ML estimates for real and hypothetical materials:

Task: estimate the ML-r2SCAN meta-GGA result for Ca4Y6Co2Pd5Rh3 (P1, No. 1).
Answer: imaginary dielectric function ε_2 (interband only) at 0.75 eV 45.8

Q: What does ML-r2SCAN meta-GGA give for MgCo2Ga2 (P4/mbm, No. 127)?
A: The imaginary dielectric function ε_2 (interband only) at 0.75 eV is 32.5.

Task: estimate the ML-r2SCAN meta-GGA result for CeFePdN (F-43m, No. 216).
Answer: imaginary dielectric function ε_2 (interband only) at 0.75 eV 36.1

Task: estimate the ML-r2SCAN meta-GGA result for Ba5Mg4Sn13Au2 (Cc, No. 9).
Answer: imaginary dielectric function ε_2 (interband only) at 0.75 eV 36.6